Estimates, from a fitted model

Each compound, then its ML-estimated highest zone-center phonon frequency [meV]
Mn0.4Fe0.6CO3 (R-3c): 178
ZnAg2GeSe4: 33.9
BiGaO6PbTi: 96.7
GeIn2 (C2/m): 20.0
Rb2HfSb2: 27.0
Ca(ClO3)2: 132
Cd3ClS3Te: 42.2
GeBi2O4: 87.7
K4O6: 115
SbNO (P21/c): 118
GeBrO: 95.4
Cd4LiKSi2S9: 70.1
NdPtTe3: 22.1
IrMnO4: 93.7
PdEu2Cl6: 35.4
Ta1.87Nb0.13CoO6: 110
Hf0.99Zr0.01SiO4: 126
PtB6: 144
Cr2Ca2SrO8: 109
Ba2Bi2S3O2: 70.6
Cs6Mg5Mn2O11Zn: 85.4
Rb3NaCr2O8: 117
SrZr0.6Hf0.4N2 (R-3m): 83.6
Sn3In2Zn3Sb2P6: 42.4
La2Rb2C3S10: 133
I0.2F0.8 (Cmce): 82.7
Ca2LiIO6: 91.6
BaSrC2O6: 190
NbNa3O8 (I-42m): 108
RbGaTe2: 28.0
Sr4P6N12O: 154
SnGe2S4: 49.7